Learned estimates of DFT results for materials that may not exist (not simulated directly):

Calculations on CeMgNa2S4 [P2/m] with ML-r2SCAN shifted to the HSE06 gap yield a long-wavelength birefringence of 0.233.

Calculations on Ba7Mn7Fe8As15P [I-4m2] with ML-r2SCAN+rVV10 yield a F_vib(1000 K) of -421 meV/atom.

Calculations on La2NiAu3Al4 [P-4m2] with ML-DFT (r2SCAN) yield an average sound velocity of 2.27 km/s.

Calculations on MnBi3Tl3Se8 [R-3m] with ML-r2SCAN+rVV10 yield a μ_0M_s of 0.009 T.

Calculations on Cu3Zn2Al5Sr2Ba3 [Cmcm] with ML-r2SCAN+rVV10 yield a ratio of absorption cross-section to particle volume for a small sphere suspended in water at wavelengths of 700 to 1350 nm of 6.31 μm²/μm³.

Calculations on WYSrBaO6 [P-1] with ML-r2SCAN+U yield a Pugh's ductility index (B/G) of 2.31.

With ML-DFT (r2SCAN), we obtain for AlMgSc2 [Fm-3m] an ε_2^inter(3 eV) of 11.1.

Calculations on VPd2TiB8 [P6/mmm] with ML-DFT (r2SCAN) yield a worst-axis ρ_0λ of 23.7 ×10⁻¹⁶ Ω m².

With ML-DFT (r2SCAN), we obtain for yttrium indate [Pna21] a maximum thickness-mode electromechanical coupling coefficient k_t² of 0.66 %.

With ML-r2SCAN shifted to the HSE06 gap, we obtain for AlCuGeSe4S [P21] an index of refraction n for 589 nm light of 3.06.

With ML-DFT (r2SCAN), we obtain for a (112)-oriented NbCsO2F2 surface [I4/mcm] (from the bulk band edges) an electron affinity (EA) of 4.15 eV.

Calculations on Ho2Si2O7 [P21/c] (at 300 K) with ML-DFT (r2SCAN) yield a median phonon MFP for thermal transport of 52 nm.

With ML-r2SCAN+rVV10, we obtain for NpLuRb2S4 [P2/m] a density-of-states mass m_d* for holes of 1.61 m0.

Calculations on MgSrLiNaF6 [P21] with ML-DFT (r2SCAN) yield a Young's modulus of 98 GPa.

With ML-r2SCAN+rVV10, we obtain for Ca2K2FrCl7 [P-4m2] a basal-plane hole effective mass of 5.1 m0.

With ML-DFT (r2SCAN), we obtain for Ga3Ti4Mn [Pmmm] a slope of ln(magnetic moment) vs. ln(volume) of 2.48.